crystal  symmetry  theory  bulk over shear modulus
Mo5Si2  Pm  ML-r2SCAN  2.00
Ba2Cr3V3  P-4m2  ML-r2SCAN  1.89
RuCoSnB2  I-4m2  ML-r2SCAN  2.14
Ce5ZrN6  C2/m  ML-r2SCAN  1.70
WAgSr2O6  I4/m  ML-r2SCAN  2.97
RuNb6Ta  I4/mmm  ML-r2SCAN  3.12
C18H18Cl2F4N2Pd  P-1  ML-r²SCAN+rVV10  2.61
Al2BaRh2FeTi2  P-4m2  ML-r2SCAN  2.09
Sm2(SO3)3  P3221  ML-r2SCAN  2.24
Ag2PtMg4  R-3m  ML-r2SCAN  2.18
CaSiS3O12  R3c  ML-r2SCAN  2.06
ScHgSe  Cmcm  ML-r²SCAN+rVV10  2.66
olivine Mn2GeS4  -  ML-r2SCAN  2.02
In3Tl2Sr9P11  Pc  ML-r²SCAN+rVV10  1.70
Sb2S3  Pnma  ML-r²SCAN+rVV10  1.78
MoCaBaF7  P21/c  ML-r²SCAN+U  2.43